Estimated by a model fitted to DFT

Task: estimate the surrogate HSE06 result for diffusion of the As_O-V_O complex in rock-salt MgO (-1 charge state).
Answer: migration barrier 4.84 eV

Q: What does ML-predicted HSE06 give for diffusion of the Mo_C-V_C complex in 4H-CSi (+1 charge state)?
A: The migration barrier is 5.16 eV.

Q: What does ML-predicted HSE06 give for diffusion of the P_O-V_O complex in wurtzite BeO (+1 charge state)?
A: The migration barrier is 3.95 eV.

Q: What does ML-estimated HSE06 give for diffusion of the I_O-V_O complex in α-quartz GeO2 (+3 charge state)?
A: The migration barrier is 3 eV.

Q: What does surrogate r²SCAN give for diffusion of the As_Si-V_Si complex in diamond-cubic Si (+1 charge state)?
A: The migration barrier is 1.37 eV.

Q: What does ML-HSE06 give for Mo migration by the vacancy mechanism in CdTe (F-43m) (zinc-blende, on Cd's site, paired with a vacancy of Cd, charge 0)?
A: The migration barrier is 1.62 eV.

Task: estimate the estimated r²SCAN result for diffusion of the Cr_C-V_C complex in diamond-cubic C (+2 charge state).
Answer: migration barrier 8.06 eV

Q: What does estimated r²SCAN give for B migration by the interstitial mechanism in AlAs (F-43m) (zinc-blende, charge +3)?
A: The migration barrier is 0.75 eV.

Q: What does estimated HSE06 give for interstitial iron diffusion in zinc-blende AsGa (+3 charge state)?
A: The migration barrier is 0.94 eV.

Q: What does estimated HSE06 give for diffusion of the Mn_Ge-V_Ge complex in diamond-cubic Ge (-2 charge state)?
A: The migration barrier is 1.07 eV.

Task: estimate the estimated r²SCAN result for Nb migration by the interstitial mechanism in Al2O3 (R-3c) (corundum, charge +3).
Answer: migration barrier 3.51 eV

Q: What does ML-r²SCAN give for diffusion of the N_O-V_O complex in tetragonal O2Zr (+1 charge state)?
A: The migration barrier is 1.16 eV.

Q: What does surrogate HSE06 give for interstitial chromium diffusion in tetragonal OSn (+1 charge state)?
A: The migration barrier is 0.6 eV.

Q: What does ML-estimated r²SCAN give for Ar migration by the interstitial mechanism in InGaZnO4 (P2/m) (ordered crystalline, charge 0)?
A: The migration barrier is 1.03 eV.

Task: estimate the ML-HSE06 result for Ca migration by the vacancy mechanism in TiO2 (P42/mnm) (rutile, on Ti's site, paired with a vacancy of Ti, charge -6).
Answer: migration barrier 1.86 eV

Task: estimate the estimated r²SCAN result for diffusion of the Cu_Ga-V_Ga complex in zinc-blende GaSb (+1 charge state).
Answer: migration barrier 1.35 eV